Machine-learning estimates, not calculations

Compound  Theory  Remark  Work of separation [J/m²]
Ni2Si(001) [Pnma]/V2AlC(0001) [P6_3/mmc] interface  estimated r²SCAN+rVV10  -  4.85
P6/mmm YCu5(0001) on P4/mbm Ta3B2(110)  estimated r²SCAN+rVV10  -  3.92
TiGa3(001) [I4/mmm]/LaMg3(111) [Fm-3m] interface  estimated r²SCAN+rVV10  -  2.14
CuI(110) [F-43m]/Sr2NBr(10-14) [R-3m] interface  estimated r²SCAN+rVV10  -  0.64
Os(10-11) [P6_3/mmc]/V3B2(100) [P4/mbm] interface  estimated r²SCAN+rVV10  -  5.94
Pb(111) [Fm-3m]/Ru(10-11) [P6_3/mmc] interface  estimated r²SCAN+rVV10  -  2.81
GeO2(10-11) [P3_121]/CdO(100) [Fm-3m] interface  estimated r²SCAN+rVV10  -  2.02
Ag3Sn(100) [Pmmn]/Rb2PtS2(001) [Immm] interface  estimated r²SCAN+rVV10  this method failed a lab check: work of separation  0.41